formula; method; remark; static relative permittivity
amorphous Si85N15 oxynitride with 32% N; ML-DFT (r2SCAN); a learned potential made the glass; 5.86
amorphous N57Na26Li17 oxide; ML-DFT (r2SCAN); a learned potential made the glass; 7.30
melt-quenched amorphous Hf31.1La2.7O66.2; ML-DFT (r2SCAN); a learned potential made the glass; 19.7
melt-quenched amorphous Sr22.4Bi21.4Mg6O29.6N20.6; ML-DFT (r2SCAN); a learned potential made the glass; 17.6
melt-quenched amorphous La23.6Ba14.6Bi4.7O57.1; ML-DFT (r2SCAN); a learned potential made the glass; 21.1
amorphous Nb53Ge24Ta23 oxide; ML-DFT (r2SCAN); a learned potential made the glass; 16.4
melt-quenched amorphous Ga19.8Si10.6Te6.2O63.4; ML-DFT (r2SCAN); a learned potential made the glass; 8.7
melt-quenched amorphous germanium-tellurium-selenium (20 at.% Ge, 62 at.% Te and 18 at.% Se); ML-DFT (r2SCAN); a learned potential made the glass; 22.3
melt-quenched amorphous Sr22.3Ca9.5B9.1Si4.5O54.5; ML-DFT (r2SCAN); a learned potential made the glass; 11.2
melt-quenched amorphous Hf23.7Ge9.7O66.7; ML-DFT (r2SCAN); a learned potential made the glass; 15.1
melt-quenched amorphous Si17.5B9.5La9.5O63.5; ML-DFT (r2SCAN); a learned potential made the glass; 8.6
melt-quenched amorphous K25.6In24.6O49.7; ML-DFT (r2SCAN); a learned potential made the glass; 11.7
melt-quenched amorphous silicon-arsenic-tellurium (25 at.% Si, 29 at.% As and 46 at.% Te); ML-DFT (r2SCAN); a learned potential made the glass; 13.5
amorphous Si57Al37Ca6 oxide; ML-DFT (r2SCAN); a learned potential made the glass; 5.51
melt-quenched amorphous Ga21.7Sn10.3Zn7.5O60.6; ML-DFT (r2SCAN); a learned potential made the glass; 12.9
melt-quenched amorphous Na26.4Al11.5Ga8.5Sn3.5O50.1; ML-DFT (r2SCAN); a learned potential made the glass; 8.7
melt-quenched amorphous Hf17.3Al11.3Si6.7O64.8; ML-DFT (r2SCAN); a learned potential made the glass; 12.2
melt-quenched amorphous germanium-silicon-selenium (25 at.% Ge, 31 at.% Si and 44 at.% Se); ML-DFT (r2SCAN); a learned potential made the glass; 11.7
amorphous Ge41Sb3Se23Te33; ML-DFT (r2SCAN); a learned potential made the glass; 24.9
melt-quenched amorphous La17.9Si17.2Al1.5O63.4; ML-DFT (r2SCAN); a learned potential made the glass; 14.1
amorphous Hf75Fe10La10Nb5 oxynitride with 40% N; ML-DFT (r2SCAN); a learned potential made the glass; 24.1
amorphous Ta53H28La19 oxide; ML-DFT (r2SCAN); a learned potential made the glass; 17.6
melt-quenched amorphous phosphorus-selenium (7 at.% P and 93 at.% Se); ML-DFT (r2SCAN); a learned potential made the glass; 8.6
amorphous Hf66Al20Ba14 oxynitride with 39% N; ML-DFT (r2SCAN); a learned potential made the glass; 18.1
amorphous Zr56Ti37Nb7 oxide; ML-DFT (r2SCAN); a learned potential made the glass; 25.8
melt-quenched amorphous germanium-tellurium-selenium-sulfur (42 at.% Ge, 21 at.% Te, 16 at.% Se and 21 at.% S); ML-DFT (r2SCAN); a learned potential made the glass; 16.6
melt-quenched amorphous Si23Ti10.3O66.7; ML-DFT (r2SCAN); a learned potential made the glass; 6.24
melt-quenched amorphous Si30.3La5.2Ca1.5O49.1N13.9; ML-DFT (r2SCAN); a learned potential made the glass; 8.0
melt-quenched amorphous Ge21.7Hf11.7O66.7; ML-DFT (r2SCAN); a learned potential made the glass; 10.0
melt-quenched amorphous Mg41.7W4.1O54.1; ML-DFT (r2SCAN); a learned potential made the glass; 11.2
amorphous Si68In32 oxide; ML-DFT (r2SCAN); a learned potential made the glass; 6.80
melt-quenched amorphous Al24.3Si12.3B6O32.2N25.3; ML-DFT (r2SCAN); a learned potential made the glass; 8.0